Estimated by a model fitted to DFT

compound & functional & remark & work of separation [J/m²] \\
\hline
Pnma Cr$_3$C(010)/Pmmn TaNi$_3$(100) interface & surrogate r²SCAN+rVV10 & - & 5.6 \\
Pnma Cr3C2(001) on Pnma CaTiO3(010) & surrogate r²SCAN+rVV10 & this method failed a lab check: work of separation & 2.9 \\
Sr(001) in contact with InTaO$_4$(−111) & surrogate r²SCAN+rVV10 & this method failed a lab check: a work of adhesion's change between two substrates & 2.4 \\
Pnma GeS(001)/R-3m RbTbSe$_2$(0001) interface & surrogate r²SCAN+rVV10 & - & 0.3 \\
Cmc21 Ge2ON2(110) on P4/nmm ThOSe(001) & surrogate r²SCAN+rVV10 & - & 0.5 \\
P6$_3$/mmc Be(10-10)/P4$_2$/mnm MgF$_2$(100) interface & surrogate r²SCAN+rVV10 & this method failed a lab check: work of separation & 0.6 \\
Cmce P(010)/Im-3 IrSb$_3$(110) interface & surrogate r²SCAN+rVV10 & - & 1.1 \\
P6$_3$/mmc Hf(0001)/Pm-3m NdCd(100) interface & surrogate r²SCAN+rVV10 & - & 2.6 \\